Estimates for ideal, clean interfaces

tetragonal Hf2Ge(101)/hexagonal AuSn(10-11) | surrogate r2SCAN+rVV10 | ideal work of separation (W_sep): 2.6 J m⁻²
P-3m1 SnS2(0001) on P63mc InN(11-20) | surrogate r2SCAN+rVV10 | ideal work of separation (W_sep): 0.4 J m⁻²
hexagonal Ti(0001)/cubic Rb2Te(110) | surrogate r2SCAN+rVV10 (remark: this method failed a lab check: work of separation) | ideal work of separation (W_sep): 0.9 J m⁻²
trigonal Co2AlSi2(0001)/hexagonal YCu5(10-10) | surrogate r2SCAN+rVV10 | ideal work of separation (W_sep): 3.2 J m⁻²
monoclinic Ta6S(100)/trigonal MgBe2N2(0001) | surrogate r2SCAN+rVV10 (remark: this method failed a lab check: work of separation) | ideal work of separation (W_sep): 1.9 J m⁻²
C15 YPt2(111)/monoclinic TaSb2(10-1) | surrogate r2SCAN+rVV10 | ideal work of separation (W_sep): 2.4 J m⁻²
monoclinic ZnV2O6(10-1)/TiO2(101) [P42/mnm] | surrogate r2SCAN+rVV10 | ideal work of separation (W_sep): 0.7 J m⁻²
P-3m1 Sc2C(01-11) on Fm-3m Co2MnSi(110) | surrogate r2SCAN+rVV10 | ideal work of separation (W_sep): 2.9 J m⁻²
hexagonal SrAg5(10-10)/monoclinic Pt3Si(110) | surrogate r2SCAN+rVV10 | ideal work of separation (W_sep): 2.6 J m⁻²
Pnma FeB(001) on P312 SrGeTeO6(11-20) | surrogate r2SCAN+rVV10 (remark: this method failed a lab check: work of separation) | ideal work of separation (W_sep): 2.9 J m⁻²
Fm-3m PbSe(100) on Pa-3 MgSe2(100) | surrogate r2SCAN+rVV10 | ideal work of separation (W_sep): 0.7 J m⁻²
hexagonal WC(11-20)/tetragonal Pd4S(110) | surrogate r2SCAN+rVV10 | ideal work of separation (W_sep): 4.2 J m⁻²
P4132 Nb3Al2C(100) on I4/mmm OsAl2(001) | surrogate r2SCAN+rVV10 (remark: this method failed a lab check: work of separation) | ideal work of separation (W_sep): 3.7 J m⁻²
δ-Ni2Si(100)/rhombohedral Y2C(0001) | surrogate r2SCAN+rVV10 | ideal work of separation (W_sep): 3.2 J m⁻²
rutile RuO2(100)/cementite-type Cr3C(010) | surrogate r2SCAN+rVV10 | ideal work of separation (W_sep): 6 J m⁻²
β-Zr2N2S(0001)/hexagonal ZnO(0001)A | surrogate r2SCAN+rVV10 | ideal work of separation (W_sep): 2.7 J m⁻²